According to ML-r2SCAN, the (011̄8) facet of Ti₄GeB₄N (space group R3m, no. 160) has a surface formation energy of 2.53 J m⁻².
According to ML-r2SCAN, the (101̄) facet of FrLi₂Cr₂P₉ (space group P1̄, no. 2) has a surface formation energy of 0.38 J m⁻².
According to ML-r2SCAN, the (100) facet of MnCu₈Ga₂ (space group C2/m, no. 12) has a surface formation energy of 1.44 J m⁻².
At the ML-r2SCAN level, the (0001) facet of ScNi₆Ge₆ (space group P6/mmm, no. 191) shows a surface formation energy of 1.25 J m⁻².
According to ML-r2SCAN, the (107) facet of Y₃Lu₄Si₄ (space group Immm, no. 71) has a surface formation energy of 1.26 J m⁻².
According to ML-r²SCAN+rVV10, the (10-10) surface of Ba2Pd9Sn (space group P-6m2) has a surface formation energy of 1.35 J m⁻².
According to ML-r2SCAN, the (0001) facet of Ti₆Si₃C₄ (space group P6̄m2, no. 187) has a surface formation energy of 1.81 J m⁻².
According to ML-r2SCAN, the (100) surface of Ca2PoZrO6 (space group P21/c) has a surface formation energy of 0.87 J m⁻².
At the ML-r²SCAN+D4 level, the (201̄) facet of YLiI₄ (space group C2/m, no. 12) shows a surface formation energy of 0.12 J m⁻².
According to ML-r2SCAN, the (201̄) facet of Ba₈MgAu₂ (space group C2/m, no. 12) has a surface formation energy of 0.34 J m⁻².
At the ML-r2SCAN level, the (010) facet of AgHgAsS₄ (space group Pc, no. 7) shows a surface formation energy of 0.20 J m⁻².
At the ML-r2SCAN level, the (001) facet of Hf₄BN₂ (space group C2/m, no. 12) shows a surface formation energy of 2.08 J m⁻².